F10MgZr2 (C2/c), Mg and Zr on each other's sites, charge: 0 / ML-r2SCAN meta-GGA / site-exchange energy for two neighboring atoms 1.2 eV
AsCHf3Si2Ta3(100) (Cmmm) / ML-r2SCAN meta-GGA / surface energy 2.1 J m-2
Al0.25Ga0.75N/In0.0625Al0.0625Ga0.875N heterojunction, pseudomorphic on GaN(0001) / ML-HSE06 with spin–orbit coupling (remark: this method failed a lab check) / hole barrier from Al0.25Ga0.75N into In0.0625Al0.0625Ga0.875N -0.2 eV
Mg2Na3P3Sr4 (R-3m) / ML-r2SCAN meta-GGA / estimated Eg 0.0 eV